Predictions of a model fitted to DFT for materials that may not exist:

ML-HSE06 hybrid DFT predicts that P₂₀H₂₄As₂ (space group P1̄, triclinic) has a predicted band gap of 3.00 eV.
ML-HSE06 hybrid DFT predicts that Ba₃Sc₃Au₃Se₁₁ (space group P4/mmm, tetragonal) has a predicted band gap of 0.00 eV.